This document contains no calculations or measurements, only machine-learned estimates of what each named method would give. Some random noise has been added.

Here the interstitial trapping energy (energy before capture minus energy after, neutral charge states throughout) for Si containing a single Pt interstitial attached to a vacancy with four B on neighbouring lattice sites is given by surrogate HSE06 as about 3.26 eV.
The predicted pair binding energy (neutral charge states, negative if unbound) for substitutional Li on the Si site in the first coordination shell of Ag at an interstitial site in Si, using surrogate HSE06, is 3.66 eV.
If you need the pairing energy (isolated neutral defects minus neutral pair, positive if bound) for one S atom in place of a host Ge atom in the first coordination shell of the Nb_Ge substitutional defect in SiGe, surrogate HSE06 gives 0.8 eV.
Based on surrogate HSE06, the pair binding energy (energy of the isolated neutral defects minus that of the neutral pair) for the Br_Ge substitutional defect and Na on the Ge sublattice side by side in SiGe is estimated at about 3.3 eV.
Estimated cluster binding energy (isolated neutral vacancy and dopants minus the neutral cluster) for a vacancy decorated with one Sb and two C on adjacent substitutional sites in germanium (surrogate HSE06): about 2.0 eV.
We consider the Zn-on-Si substitution directly beside the Zn_Si substitutional defect in Si (Fd-3m), for which the surrogate HSE06 defect binding energy (pair and separate parts all uncharged, positive means bound) is about 1.32 eV.
Note that the surrogate HSE06 pairwise binding energy for a pair of adjacent defects in silicon comprising the Nb_i defect and Mn occupying one Si site (remark: all defects neutral) is 2.6 eV.
The entry for P substituting for Si directly beside Y on the Si sublattice in SiGe records the surrogate HSE06 neutral-pair binding energy as 1.5 eV.
For the binding energy (drop in energy from two distant neutral defects to one neutral pair) for Bi at a site normally held by Si next to the Si vacancy in SiGe, ordered as zinc blende (the real alloy is random), the surrogate HSE06 value is 1.8 eV.
The sequential binding energy (energy with which the preformed neutral cluster holds one further neutral interstitial) for interstitial Ru held at a vacancy whose nearest neighbours include three Te in silicon, according to surrogate HSE06, is 0.9 eV.
Within surrogate HSE06, the incremental interstitial binding energy for an extra Zr atom between lattice sites trapped by the Sb4V complex in germanium (remark: all defects neutral) comes to 1.8 eV.
System: a pair of adjacent defects in SiGe comprising a single Sb atom replacing Ge and interstitial Zr; functional: surrogate HSE06; neutral-pair binding energy (positive when the pair is more stable than its separate neutral parts): 0.5 eV.
Surrogate HSE06 puts the neutral-state binding energy for a substitutional N atom and the S_i defect in adjacent positions in the Ge lattice at 2.53 eV.
Entry for Ba on the Ge sublattice with Mg occupying one Si site as its nearest neighbour in SiGe (F-43m): surrogate HSE06 pair dissociation energy (energy needed to split the neutral pair into isolated neutral defects) = 2.3 eV.
